Estimated by a model fitted to DFT

ML-estimated r2SCAN+rVV10 predicts that R-3c Zr3O(0001) on Pnma SrCaGe(001) (remark: this method failed a lab check: work of separation) has a work of separation of 1.72 J m⁻². ML-estimated r2SCAN+rVV10 predicts that hexagonal Dy (10-10)/tetragonal ZrSiS (001) has a work of separation of 2.04 J m⁻².